In place of calculations or measurements, all entries below give a machine-learned model's estimate of what the named method would yield. Some random noise has been added.

System: the Cu(001)/HfSiO4(101) (zircon structure) interface after the addition of 2.6e14 Cl atoms per square centimetre (remark: this method failed a lab check: a work of adhesion's change between two substrates); functional: ML-predicted r2SCAN+rVV10; relaxed separation work: 0.6 J/m².
Method: ML-predicted r2SCAN; property: relaxed work of separation (cost per unit area of detaching the film, with the impurity on the more favourable face); structure: AgMg(110)/orthorhombic perovskite-type LaScO3(100) with 7.7 atoms of Cl per square nanometre between film and substrate (remark: not checked against measurements); value: about 0.6 J/m2.
The ML-predicted r2SCAN+rVV10 relaxed work of separation for the Ni(111)/rutile-type RuO2(100) interface with a sheet density of 1.3e15 S atoms per cm² (remark: this method has passed no lab check, and failed one on pairs that react) is 0.6 J/m².
Property: separation energy per unit area (after relaxation, impurity kept on the side that minimizes the energy); system: the interface between CuZn(110) and TaN(001) (rock salt structure) containing N at a coverage of 1/3 ML (remark: this method has passed no lab check, and failed one on pairs that react); ML-predicted r2SCAN+rVV10 value: 2.0 J/m².
Result for the Ir(001)/ZnO(10-10) (wurtzite structure) stack with Al at 0.86 monolayer coverage between the layers (remark: not checked against measurements), ML-predicted r2SCAN level, impurity-modified work of separation: 2.4 J/m2.
For the Sb(0001)-on-Sc2O3(110) (bixbyite structure) interface carrying Ti at a coverage of 1.75 ML (remark: this method failed a lab check: a work of adhesion's change between two substrates), the ML-predicted r2SCAN+rVV10 impurity-modified work of separation is 0.4 J/m2.
System: Ag(111) on Ta-ended TaN(10-11) (tungsten carbide structure) with F at 2.7 atoms per nm² between them (remark: not checked against measurements); functional: ML-predicted r2SCAN; relaxed separation energy per unit area: 1.36 J/m2.
Using ML-predicted r2SCAN, we find that the work of separation (relaxed separated slabs minus the joined interface, per unit area, with the impurity on its preferred side) for Sb(0001) bonded to matlockite-type LaOBr(001) with 1.0e15 atoms/cm² of Mg in between (remark: not checked against measurements) is about 0.0 J/m2.
Entry for the Pt(111)/TiSi-ended Ti5Si3(0001) (Mn5Si3 structure) boundary decorated with S at 6.3 atoms per nm² (remark: this method has passed no lab check, and failed one on pairs that react): ML-predicted r2SCAN+rVV10 work of adhesion (energy per area to part the interface into relaxed surfaces, leaving the impurity where the energy is lower) = 1.74 J/m².
ML-predicted r2SCAN predicts the relaxed work of separation (cost per unit area of detaching the film, with the impurity on the more favourable face) for tetragonal zirconia-type HfO2(001) covered first with H impurities at 6.5e14 cm⁻² and then with TiAl(101) (remark: not checked against measurements) to be 0.8 J/m2.
